Machine-learning estimates, not calculations

Compound  Functional  Remark  Result
Ni(111) on Ta3N5(011) (pseudobrookite structure)  estimated r2SCAN+rVV10  this method failed its lab check  separation work 1.99 J/m2
Im-3m Cs(111) on Pm-3m Ni3Si(111)  estimated r2SCAN+rVV10  -  ideal work of separation (W_sep) 1 J/m2
cubic LaTe(100)/α-V3S(110) interface  estimated r2SCAN+rVV10  -  ideal work of separation (W_sep) 1.38 J/m2
F-43m TaRuSb(110) on I4/mmm Ca4P2O(001)  estimated r2SCAN+rVV10  -  ideal work of separation (W_sep) 1.35 J/m2